{"compound": "K2RaTl3MnFe5O15", "space_group": "P-1", "method": "ML-r2SCAN meta-GGA", "incompressibility [GPa]": 49}